Surrogate-model predictions

garnet Y3Al5O12 (No. 230), In interstitial migration, 3+ charge state by ML-predicted HSE -> migration barrier 1.07 eV
Si (Fd-3m), W migration by the interstitial mechanism, diamond-cubic, charge 0 by ML-HSE -> migration barrier 2.1 eV
Ge (Fd-3m), P migration by the interstitial mechanism, diamond-cubic, charge +1 by ML-r²SCAN -> migration barrier 0.41 eV
rock-salt MgO (No. 225), Mn interstitial migration, neutral charge state by ML-r²SCAN -> migration barrier 0.2 eV
monoclinic ZrO2 (No. 14), Cr interstitial migration, 1+ charge state by ML-predicted r²SCAN -> migration barrier 2.74 eV
HfO2 (Pca21), Si migration by the vacancy mechanism, polar orthorhombic, on O's site, paired with a vacancy of O, charge -2 by ML-estimated HSE -> migration barrier 3.2 eV
AlAs (F-43m), Ca migration by the interstitial mechanism, zinc-blende, charge +2 by ML-predicted r²SCAN -> migration barrier 1.56 eV
zinc-blende BAs (No. 216), migration of the Y_B–v_B pair, 3+ charge state by ML-r²SCAN -> migration barrier 3.79 eV
SiC (F-43m), Ta migration by the interstitial mechanism, 3C, charge +5 by surrogate r²SCAN -> migration barrier 3.26 eV
cuprite Cu2O (No. 224), N interstitial migration, 3+ charge state by estimated r²SCAN -> migration barrier 0.92 eV
ordered ferroelectric HfZrO4 (No. 7), Au interstitial migration, 2+ charge state by surrogate r²SCAN -> migration barrier 1.59 eV
zinc-blende GaP (No. 216), Sb interstitial migration, 1- charge state by ML-estimated r²SCAN -> migration barrier 0.89 eV